A fitted model's guesses for possibly hypothetical materials (not calculations):

Compound	Theory	Remark	Static dielectric constant
amorphous Si65W31Y4 oxynitride with 47% N	ML-r2SCAN	a learned potential made the glass	9.5